Estimates for ideal, clean interfaces

Task: estimate the ML-predicted r²SCAN+rVV10 result for a film of Pm-3m ZrRh3(110) on R-3c LaCuO3(11-20).
Answer: interface separation energy 3.95 J m⁻²